According to ML-r2SCAN+rVV10, ordered Ga0.5Al1.5Te3 [P2_1, no. 4] has an elastic tensor component C13 of 13 GPa.

At the ML-r2SCAN level, V4Hg2As3F18 [R3m] shows an elastic tensor component C13 of 15 GPa.

According to ML-r2SCAN+U, MgAlCrO4 [Imma, no. 74] has an elastic tensor component C13 of 146 GPa.

According to ML-r2SCAN, Y2PtSn6 [I-4m2, no. 119] has an elastic tensor component C13 of 50 GPa.